Os and Y on each other's sites in O$_7$OsY$_3$ in P$\bar{1}$ (charge: 0) was studied in ML-r²SCAN, where its site-exchange energy for two neighboring atoms equals 3.1 eV.

Within ML-r²SCAN, Ge and As on each other's sites in AsGaGe$_6$ in I$\bar{4}$2m (charge: 0) is found to have a site-exchange energy for two neighboring atoms of 0.1 eV.

Within ML-r2SCAN+rVV10, Cr and Se on each other's sites in Cr$_2$Se$_5$Sn in Cmc2$_1$ (charge: 0) is found to have a site-exchange energy for two neighboring atoms of 4.6 eV.

Within ML-r²SCAN, N and Sr on each other's sites in B$_3$Ba$_4$N$_6$Sr in Im$\bar{3}$m (charge: 0) is found to have a site-exchange energy for two neighboring atoms of 5.5 eV.

C and Br on each other's sites in C$_{13}$H$_{14}$BrNO in P2$_1$ (charge: 0) was studied in ML-r²SCAN, where its site-exchange energy for two neighboring atoms equals 3.2 eV.

Ge and Pt on each other's sites in Ge$_2$PtSr in Immm (charge: 0) was studied in ML-r²SCAN, where its site-exchange energy for two neighboring atoms equals 1.3 eV.

Within ML-r²SCAN, Ge and Ta on each other's sites in Ni3P-type GeTa$_3$ (charge: 0) is found to have a site-exchange energy for two neighboring atoms of 2.8 eV.

Within ML-r2SCAN+rVV10, Ge and Sb on each other's sites in CuGe$_2$Sb in I$\bar{4}$2d (charge: 0) is found to have a site-exchange energy for two neighboring atoms of 0.2 eV.